Estimated by a model fitted to DFT

crystal, method, remark, work of separation [J/m²]
Pm-3m FeCo(110) on Cmce KO(111), ML-predicted r²SCAN+rVV10, this method failed a lab check: work of separation, 0.59
MoO₂ (010) (P2₁/c) deposited on Hf₂Ge (112) (I4/mcm), ML-predicted r²SCAN+rVV10, -, 3.3
MoB₂ (101̄1) (R3̄m) deposited on V₃Sn (100) (Pm3̄n), ML-predicted r²SCAN+rVV10, -, 4.47
LaTe (100) (Fm3̄m) deposited on TaIr₃ (100) (Pm3̄m), ML-predicted r²SCAN+rVV10, -, 2.75
ZrSi₂ (001) (Cmcm) deposited on PbF₂ (111) (Fm3̄m), ML-predicted r²SCAN+rVV10, this method failed a lab check: work of separation, 1.18
YSi (010) (Cmcm) deposited on Ti₃B₄ (001) (Immm), ML-predicted r²SCAN+rVV10, -, 1.68
TbMg (110) (Pm3̄m) deposited on Sc₃InN (110) (Pm3̄m), ML-predicted r²SCAN+rVV10, -, 1.64
Fm-3m DyH2(110) on P6/mmm BaAg5(11-21), ML-predicted r²SCAN+rVV10, -, 1.46
BN (0001) (P6₃/mmc) deposited on BaMg₂As₂ (101̄1) (P3̄m1), ML-predicted r²SCAN+rVV10, -, 0.31
R-3 CaSnF6(01-12) on Fm-3m K2S(111), ML-predicted r²SCAN+rVV10, -, 0.32
Re (101̄0) (P6₃/mmc) deposited on NbTe₄ (110) (P4/mcc), ML-predicted r²SCAN+rVV10, -, 2.16
Po (100) (Pm3̄m) deposited on HfRu (100) (Pm3̄m), ML-predicted r²SCAN+rVV10, -, 2.76
HfGeO₄ (001) (I4₁/a) deposited on KBr (100) (Fm3̄m), ML-predicted r²SCAN+rVV10, -, 0.31
Sr (101̄1) (P6₃/mmc) deposited on ScSi (010) (Cmcm), ML-predicted r²SCAN+rVV10, -, 1.21
YZn (100) (Pm3̄m) deposited on HfO₂ (110) (Pca2₁), ML-predicted r²SCAN+rVV10, this method failed a lab check: work of separation, 2.06
Ti₃Al (101̄0) (P6₃/mmc) deposited on TiN (100) (Fm3̄m), ML-predicted r²SCAN+rVV10, -, 3.16